# Machine-learning estimates

At the ML-r2SCAN+rVV10 level, W–Y–K–O glass (19.6 at.% W, 7 at.% Y, 2.6 at.% K and 70.7 at.% O) (remark: a learned potential made the glass) shows an energy of formation from the elements of -2.61 eV per atom. According to ML-r2SCAN+rVV10, GaSiSbTe glass (atomic ratio Ga:Si:Sb:Te = 23:13:55:9) (remark: a learned potential made the glass) has an energy of formation from the elements of 0.06 eV per atom. At the ML-r²SCAN level, amorphous Ti68Ni19P13 (remark: a learned potential made the glass) shows an energy of formation from the elements of -0.44 eV per atom. At the ML-r2SCAN+rVV10 level, B:H glass (93 at.% B and 7 at.% H, ρ = 2.551 g/cm³) (remark: a learned potential made the glass) shows an energy of formation from the elements of 0.24 eV per atom.